Values estimated by a neural network for known or invented materials (not calculations)

Interstitial Lu diffusion in Lu₂Se₂O₇ (space group Fd3̄m) (ion charge: 3, path: the easiest) was studied in ML-r2SCAN+U on a learned potential's paths, where its migration energy barrier equals 1.83 eV.
Interstitial Si diffusion in TiSi (space group Fm3̄m) (path: the easiest) was studied in ML-r2SCAN on a learned potential's paths, where its migration energy barrier equals 0.44 eV.
Within ML-r2SCAN on a learned potential's paths, interstitial Mg diffusion in MgSi₂B₁₂ (space group Pbcm) (ion charge: 2, path: the easiest) is found to have a migration energy barrier of 0.77 eV.
Interstitial N diffusion in La₆Au₂NS (space group P2₁/c) (path: the easiest) was studied in ML-r2SCAN on a learned potential's paths, where its migration energy barrier equals 1.10 eV.
V_Zn migration in Li₆ZnO₄ (space group P4₂/nmc) (ion charge: 2, path: the easiest) was studied in ML-r2SCAN on a learned potential's paths, where its migration energy barrier equals 1.26 eV.
Within ML-HSE06 on a learned potential's paths, Ti migration by the interstitial mechanism in Ti2SiO5 (space group I41/amd) (charge: 2, path: the easiest) is found to have a migration energy barrier of 1.40 eV.
Within ML-r2SCAN on a learned potential's paths, Ge migration by the interstitial mechanism in Ge (space group Fd-3m) (path: the easiest) is found to have a migration energy barrier of 0.27 eV.
V_Ti migration in Ti₅Pd (space group Cmmm) (path: the easiest) was studied in ML-r2SCAN on a learned potential's paths, where its migration energy barrier equals 0.43 eV.
Within ML-r2SCAN on a learned potential's paths, V_O migration in Ca₆RuO₈ (space group Fm3̄m) (ion charge: -2, path: the easiest) is found to have a migration energy barrier of 1.90 eV.
Within ML-r2SCAN on a learned potential's paths, V_Ra migration in RaBiO(BO₃) (space group Pnma) (ion charge: 2, path: the easiest) is found to have a migration energy barrier of 2.25 eV.
Ca migration by the interstitial mechanism in CaMg2W3O12 (space group P21/c) (charge: 2, path: the easiest) was studied in ML-r2SCAN on a learned potential's paths, where its migration energy barrier equals 1.08 eV.
Within ML-r2SCAN on a learned potential's paths, V_Si migration in La₉Mn₃Co₃Si₇C (space group P4/mmm) (path: the easiest) is found to have a migration energy barrier of 2.00 eV.